Estimates from a network trained on simulations for possibly hypothetical materials.

At the ML-HSE06+SOC level, the Al0.25In0.75As/In0.625Al0.375As0.4375P0.5625 heterojunction on GaAs(001) (remark: this method failed a lab check) shows a valence band offset of In0.75Al0.25As with respect to In0.625Al0.375As0.4375P0.5625 of 0.44 eV.
According to an ML model of a dielectric-dependent hybrid+SOC, the Ca0.5Sr0.5HfO3/SrSnO3 heterojunction on KTaO3(001) (remark: this method failed a lab check) has a conduction band offset of SrSnO3 with respect to Sr0.5Ca0.5HfO3 of -2.21 eV.
At the ML-HSE06+D3 level, Y3O6H4I (space group P21) shows an estimated band-gap energy of 4.75 eV.
At the ML-r2SCAN+rVV10 level, non-crystalline Ta2O5-Nb2O5-HfO2 (23 mol% HfO2 and 17.7 mol% Nb2O5, balance Ta2O5) (remark: a learned potential made the glass) shows a ρ of 7.00 g/cc.
At the ML-r2SCAN with HSE06 band edges level, Ni2Si/AlN (10-10) (remark: this method failed a lab check) shows an n-type Schottky barrier of 2.71 eV.
At the ML-RPBE level, the (110) surface of Ta (space group Im-3m) shows a RPBE adsorption energy of O of -2.34 eV.
According to ML-r2SCAN meta-GGA, a-SiO2 covered by crystalline HfAlN2 (remark: a learned potential made the glass) has an unrelaxed work of adhesion of 2.03 J/m².
At the ML-r2SCAN meta-GGA level, a dilute Y solute in palladium (Pd) (space group Fm-3m) shows a ΔH_sol (elemental solute reference) of -3.40 eV.